Estimates, from a fitted model

For each compound: ML-estimated room-temperature thermal conductivity [W/mK]; ML-estimated enthalpy of formation [eV/at.]; ML-estimated highest phonon frequency ω_max [cm-1]
Na₈Mg₃Ge₈O₂₃, 3.11 -2.20 880
GaGeTe₃, 1.04 -0.27 300
K₃Cs₂HgBr₇, 0.359 -1.70 178
NiPb₂WO₆, 1.74 -1.67 830
RbCuF₃, 2.03 -2.39 485
Cd₀.₉₇Zn₀.₀₃Te, 3.52 -0.51 159
Nd2Ge2O7, 2.21 -2.90 843
cubic RbLaTi₂O₆ (Pm3̄m, #221), 2.73 -3.34 777
Y₀.₅₈₈Lu₀.₃₉₂Bi₀.₀₂V₀.₈Nb₀.₂O₄, 5.1 -3.18 901
BaBiSe₃PbF, 0.59 -1.40 227
Y₂CaS₂O₁₀, 3.62 -2.84 1117
KYb2Br5, 0.76 -2.21 177
NiSbO, 28.9 -0.84 461
Cd0.8Zn0.2GeP2, 7.8 -0.20 392
LaRh₁₂Fe₄, 16.0 -0.21 266
BaNiCoAs2, 13.5 -0.67 257